Neural-network predictions for known or invented materials (not first-principles results):

formula  symmetry  case  method  formation enthalpy [eV]
IrNbS<sub>4</sub>  #107  neutral V<sub>S</sub>, in the sulfur-rich limit  ML-DFT-r2SCAN  1.87
TiO(CO<sub>3</sub>)  #2  neutral V<sub>C</sub>, in the carbon-rich limit  ML-DFT-r2SCAN  6.43
ZrAu<sub>2</sub>In  #225  neutral V<sub>Zr</sub>, in the zirconium-rich limit  ML-DFT-r2SCAN  1.14
VIr5Ga4  P4/mmm  neutral V vacancy, V-rich  ML-DFT-r2SCAN  1.46
W<sub>2</sub>N<sub>3</sub>  #182  neutral V<sub>N</sub>, in the nitrogen-rich limit  ML-DFT-r2SCAN  2.37
Lu<sub>3</sub>Mg<sub>10</sub>Ta<sub>8</sub>N<sub>14</sub>  #166  neutral V<sub>N</sub>, in the nitrogen-rich limit  ML-DFT-r2SCAN  3.18
Ag<sub>2</sub>ZnSiS<sub>4</sub>  #82  neutral V<sub>Ag</sub>, in the silver-rich limit  ML-DFT-r2SCAN  0.99
La7Y7Te5Pd2S5  P6/m  neutral S vacancy, S-rich  ML-r2SCAN+rVV10  5.17
FeAsSe  #4  neutral V<sub>Se</sub>, in the selenium-rich limit  ML-r2SCAN+rVV10  3.38
MgCdTe<sub>2</sub>  #122  neutral V<sub>Te</sub>, in the tellurium-rich limit  ML-DFT-r2SCAN  3.20
IrRbCuAs  #31  neutral V<sub>Cu</sub>, in the copper-rich limit  ML-DFT-r2SCAN  0.31
BaCdTe<sub>2</sub>  #115  neutral V<sub>Ba</sub>, in the barium-rich limit  ML-r2SCAN+rVV10  5.86
Ra2CaLu2UZn2O11  P-1  neutral O vacancy, O-rich  ML-DFT-r2SCAN  4.23
BaRhPb  #12  neutral V<sub>Ba</sub>, in the barium-rich limit  ML-DFT-r2SCAN  2.84
Sc<sub>10</sub>TaCrC<sub>6</sub>N<sub>6</sub>  #156  neutral V<sub>Sc</sub>, in the scandium-rich limit  ML-DFT-r2SCAN  5.42
KTl5Ag4S10  I-4  neutral Ag vacancy, Ag-rich  ML-r2SCAN+rVV10  1.00